compound & space group & system & method & result \\
\hline
IrKO6Te & Imma & (010) surface & ML-RPBE & RPBE-calculated chlorine adsorption energy ΔE_Cl* -0.09 eV \\
B13Ge12N13O24 & P-6 & - & ML-r2SCAN & optical dielectric constant calculated with r2SCAN 2.91 \\
La3YO6 & R-3 & - & ML-HSE06, on the structure from r2SCAN & high-frequency dielectric constant (HSE06) 3.71 \\
Ag5Ba2O20S4Ta6U & P4mm & - & ML-r2SCAN & heat of formation -2.40 eV atom⁻¹ \\